ML-r2SCAN+U shifted to the HSE06 gap gives CsCo(SeO4)2 in No. 2 a refractive index n (λ → ∞) of 1.81.

ML-r2SCAN gives ScBe4AgPd12Au4 in Amm2 a density of states at the Fermi level of 0.280 per eV per atom.

ML-r2SCAN+U predicts that MnAlF5 in No. 15 (at 300 K) has a median phonon mean free path for heat conduction of 2.14 nm.

ML-HSE06 predicts that Rb2PtSeS in No. 44 has a refractive index (RI) of 2.21.

ML-r2SCAN+rVV10 gives Zn2SiTe2Se2 in P21/m a ΔE to next CB of 0.49 eV.

ML-r2SCAN predicts that NaCe2Al3FeSiPt6 in No. 115 has a density of states at the Fermi level with spin-orbit coupling of 0.66 per eV per atom.

ML-r2SCAN+rVV10 shifted to the HSE06 gap gives UTe2I2 in No. 12 a theoretical maximum power conversion efficiency of a 0.5 μm thick solar cell from direct absorption of 27.4 %.

ML-HSE06 predicts that Ba2Sr2Au2SeO in No. 5 has a birefringence of 0.134.

ML-r2SCAN predicts that Ca2Sc5In14Sn2 in No. 166 has a DOS at EF of 0.495 per eV per atom.

ML-r2SCAN gives Sr2GeSe in C2/m a net magnetic moment μ of 0.000 μ_B/atom.

ML-r2SCAN gives Hf2B2As in No. 166 an elastic constant C44 of 178.8 GPa.

ML-r2SCAN gives Mn3Be2Zn15Fe in Pmmm an Im ε_inter at ħω = 3 eV of 18.0.

ML-r2SCAN gives PbP12H12 in No. 159 an ab-plane hole mass of 1.87 m₀.

ML-r2SCAN predicts that Ca2Ti23Se22 in No. 164 has a volume per atom of 18.2 Å^3/atom.

ML-r2SCAN gives VPt2Al4 in No. 166 a reflectivity (550 nm) of 40.5 %.

ML-r2SCAN gives RhPZnAl in P4mm a DOS at EF of 0.302 per eV per atom.